Values estimated by a neural network for possibly hypothetical materials (not first-principles results).

formula, symmetry, method, energy of the lowest plasmon mode [eV]
Y3IrAl3GaSi, P-6, ML-r²SCAN, 15.3
Sc₃GaC, No. 63, ML-r²SCAN, 14.3
Sc₃Ru₂Ge₃, No. 189, ML-r²SCAN, 16.9
Zr₁₅Si₃BiC₁₀, No. 10, ML-r²SCAN, 18.4
Ba3YIr2O9, P-3m1, ML-r²SCAN, 0.8
ZrTi₂Rh, No. 123, ML-r²SCAN, 11.2
TaMg₂Au, No. 225, ML-r²SCAN, 13.6
La2Au3Ga2, C2/m, ML-r²SCAN, 12.2
Y2Rh5Al2Bi, Pmmm, ML-r²SCAN, 13.9
Pu2Mg3AlIr2, P3m1, ML-r²SCAN, 13.9
Hf₂SrPd, No. 11, ML-r²SCAN, 11.8
SrPu2Cu9Ge6, I4/mmm, ML-r²SCAN, 14.9